# Approximate values from a learned model for possibly hypothetical materials (not calculations)

[ML-r2SCAN meta-GGA] largely disordered Zr3Ir/a-ZrO2 stack (remark: a learned potential made the glass; this method failed a lab check): effective workfunction Φ_eff = 3.61 eV